Rough figures, taken from calculations and perturbed at random.

The table lists the approximate r2SCAN+rVV10 unrelaxed work of separation for 1L WSSe (Se side down) contacted by NiAl(110) as 0.13 J/m².
The free energy of segregation to grain boundaries for potassium in aluminum at 850 K, according to approximate r²SCAN, is about -1.7 eV.
In the case of a C₄₉-TiSi₂/Ge(110) Schottky contact, the hole barrier from approximate r2SCAN with HSE06 band edges is 0.0 eV.
Applied to a Nb₅Si₃/GaSb(110) Schottky contact (remark: this method failed its lab check), approximate r2SCAN with HSE06 band edges gives the electron barrier as 0.04 eV.
Question: For Bi_N at the AlN/GaN(0001) interface (2.85×10¹⁴ per cm²), what is the energy relative to the main interface site (in place of N, in the interior of AlN) in approximate r²SCAN? Answer: 2.06 eV.
